# Learned estimates of DFT results for known or invented materials (not first-principles results)

body-centered cubic Nb(110) deposited on cubic GaP(110) was studied in ML-r²SCAN+rVV10 with HSE06 band edges (remark: this method failed a lab check), where its electron barrier equals 1.02 eV. rhombohedral Al$_{2}$O$_{3}$(0001) with a B1 LiF(100) overlayer was studied in ML-r²SCAN+rVV10 (remark: this method failed a lab check), where its work of separation equals 1.23 J/m². amorphous Pr0.8Ni0.2O1.4 on GaN was studied in ML-r²SCAN with hybrid band edges (remark: a learned potential made the glass; this method failed a lab check; 4f levels left out), where its electron barrier equals 1.41 eV. the amorphous Al$_{2}$O$_{3}$–Mg$_{3}$Hf interface, with 4.5 interfacial O atoms per nm² was studied in ML-r2SCAN (remark: a learned potential made the glass), where its unrelaxed work of separation equals 2.53 J/m². an amorphous TaCaO$_{2}$/4H-SiC stack was studied in ML-r²SCAN with hybrid band edges (remark: a learned potential made the glass; this method failed a lab check), where its electron barrier equals -0.13 eV. Within ML-r²SCAN+rVV10, ClHPaSe [R3m] is found to have a plasma frequency of 0.58 eV. amorphous Si36B17H36N11 at 2.474 g/cm³ was studied in ML-r²SCAN+rVV10 (remark: a learned potential made the glass), where its formation energy equals 0.02 eV/atom. Titanium at the tantalum position in CaMg$_{3}$N$_{6}$Ta$_{2}$ [Pmn2$_{1}$] was studied in ML-HSE06 (remark: further charges may be stable), where its transition level above valence band (0/-1) equals 0.63 eV. glassy Ta$_{2}$O$_{5}$-Y$_{2}$O$_{3}$-HfO$_{2}$ (molar ratio 35.7:23:41.3) was studied in ML-r²SCAN+rVV10 (remark: a learned potential made the glass), where its formation energy equals -3.46 eV/atom. Within ML-r²SCAN+rVV10, pyroxene-type BiGaO$_{3}$(001) with a bct In(101) overlayer (remark: this method failed a lab check) is found to have a work of separation of 0.66 J/m². Within an ML model of a learned potential, amorphous Si60Al29La11 oxynitride with 40% N is found to have a density of 3.31 g/cm³. CaCl$_{8}$PuTi [P-1] was studied in ML-r²SCAN+rVV10, where its predicted band gap equals 0.51 eV. Within ML-GW (G0W0 from r²SCAN), O$_{12}$Pb$_{4}$SiTi$_{3}$ [P2$_{1}$2$_{1}$2$_{1}$] is found to have a predicted band gap of 3.97 eV. GeRb [I4$_{1}$/acd] was studied in ML-r2SCAN, where its mean electron mass equals 0.53 electron masses. Gd$_{2}$O$_{6}$Te [I4$_{1}$/acd] was studied in ML-r²SCAN+rVV10, where its predicted band gap equals 2.99 eV. Within ML-r²SCAN+rVV10, amorphous Ta40P11S35Zr14 (remark: a learned potential made the glass) is found to have a formation energy of -0.90 eV/atom. Within an ML model of a dielectric-dependent hybrid + SOC, the interface of La$_{0.5}$Y$_{0.5}$ScO$_{3}$ with K$_{0.5}$Ag$_{0.5}$SbO$_{3}$ (substrate: LaYO$_{3}$(001)) (remark: this method failed a lab check) is found to have an electron barrier from the first layer into the second of -4.04 eV. Ga$_{3}$HfMg$_{6}$Pd$_{3}$Zr [P3m1] was studied in ML-r2SCAN, where its predicted band gap equals 0.00 eV. the amorphous HfO$_{2}$–crystalline AlOs interface was studied in ML-r2SCAN (remark: a learned potential made the glass), where its unrelaxed work of separation equals 2.73 J/m². Within ML-r2SCAN, the (2 2 1) surface plane of As$_{3}$Pd$_{5}$ [P4/ncc] is found to have an adsorption energy of H2O by r2SCAN of -0.39 eV. the PtSb/In$_{2}$AsP(001) interface was studied in ML-r2SCAN, where its interface energy equals 0.58 J/m². Within ML-HSE06 + SOC, the interface of InAlAs (In content 31.25%) with AlSb (substrate: InP(001)) (remark: this method failed a lab check) is found to have an electron barrier from the first layer into the second of 0.12 eV. Potassium in an interstitial position in Hf$_{2}$NO$_{8}$Sc [I-42m] was studied in an ML model of the study of a defect (r²SCAN, against HSE06's band edges) (remark: further charges may be stable), where its defect's formation energy in mid-gap, under the growth that favours it equals 6.35 eV. Within ML-r²SCAN, quasi-harmonic to first order, AgSi [P2$_{1}$3] is found to have a mean linear thermal expansion at 300 K by r2SCAN of 17.4 10⁻⁶/K.